Every entry in this file is a machine-learned estimate of what the listed functional would return, not a calculated or measured result. Some random noise has been added.

Modelling the gold (001)-on-tungsten monoboride (112) (α-MoB type) interface carrying O at 0.44 monolayer coverage (remark: this method has passed no lab check, and failed one on pairs that react) with ML-r²SCAN+rVV10, one finds that the relaxed separation energy per unit area is 0.95 J m-2.
Within ML-DFT-r2SCAN, the relaxed separation work for palladium (001) on molybdenum dioxide (100) (tugarinovite type) with Al at a dose of 8.5e14 cm^-2 trapped beneath the film (remark: not checked against measurements) comes to 1.7 J m-2.
For copper (111) deposited over 0.40 ML of S on tantalum nitride (11-20) (ε-TaN structure) (remark: this method has passed no lab check, and failed one on pairs that react), we find the ML-r²SCAN+rVV10 relaxed separation work to be about 0.59 J m-2.
The impurity-modified work of separation obtained with ML-r²SCAN+rVV10 for bismuth (0001) bonded to magnesium oxide (001) (rock salt type) with 5.7 atoms of N per square nanometre in between (remark: this method failed a lab check: a work of adhesion's change between two substrates) is 0.3 J m-2.
Evaluating the impurity-modified work of separation for the ruthenium (0001)-on-PdCoO2 (01-12) (delafossite type) interface carrying Mn at an areal density of 7.3 nm^-2 (remark: not checked against measurements) with ML-DFT-r2SCAN gives 2.5 J m-2.
With the ML-DFT-r2SCAN functional, the film-substrate work of separation (including relaxation, with the impurity remaining on the surface where it is more stable) for the chromium (110)/hafnium oxide (101) (tetragonal zirconia structure) junction incorporating a sheet density of 6.2e14 Mn atoms per cm² (remark: not checked against measurements) works out to 1.16 J m-2.
In this work, the impurity-modified work of separation for niobium (110) deposited over an amount of O equivalent to 0.17 ML on BaO-terminated barium titanate (001) (cubic perovskite type) (remark: not checked against measurements) at the ML-DFT-r2SCAN level is about 0.7 J m-2.
The predicted work of separation after relaxation for the interface between silver (001) and Ta-terminated Ta2AlC (0001) (211 MAX type) containing 14.3 Ti atoms per square nanometre (remark: not checked against measurements), using ML-DFT-r2SCAN, is 3.1 J m-2.
